Estimates from a network trained on simulations for real and hypothetical materials (not simulated directly)

ML-r2SCAN+rVV10 predicts that amorphous Ta47La28Hf25 oxide (remark: a learned potential made the glass) has a density of 7.83 g/cm³.
ML-DFT-r2SCAN predicts that BaY2TiO6 [Pnma, orthorhombic] has a mean electron mass of 4.2 m_e.
ML-r2SCAN+rVV10 predicts that hexagonal Ru (10-11) on a rhombohedral LaAlO3 (10-14) substrate, lattice match 3 (remark: this method failed a lab check) has a work of separation of 1.69 J/m².
ML-r2SCAN+rVV10 predicts that C13H15NO [P-1, triclinic] has a bulk modulus of 12.3 GPa.
ML-r2SCAN+rVV10 with HSE06 band edges predicts that monolayer SnO on a Ti (10-11) electrode (remark: this method failed a lab check) has an electron barrier of 1.73 eV.
ML-DFT-r2SCAN gives the a-ZrO2–W3Os interface, interfacial oxygen 7 nm⁻² (remark: a learned potential made the glass; this method failed a lab check) an effective work function of 4.52 eV.
ML-G0W0 with spin-orbit coupling predicts that Ba6Fe2Bi2S11 [P-1, triclinic] has an estimated band gap of 1.58 eV.
ML-r2SCAN+rVV10 predicts that C22Br34MnCl6O12 [P-1, triclinic] has a shear modulus of 5.8 GPa.